# Values estimated by a neural network for real and hypothetical materials

Compound, Symmetry, Functional, Smallest intraband plasma frequency [eV]
Ca₄SiBi, C2/c, ML-DFT-r2SCAN, 1.08
CaCo₃Ge₂, P6/mmm, ML-DFT-r2SCAN, 2.21
Ce₂Ir₅SnB₂, P4/mbm, ML-DFT-r2SCAN, 1.47
ZrAs₃Fe₈, Cmmm, ML-DFT-r2SCAN, 2.48